ML-r²SCAN+rVV10 predicts that monolayer BiOBr on Cu(111) has a unrelaxed work of separation of 0.43 J/m².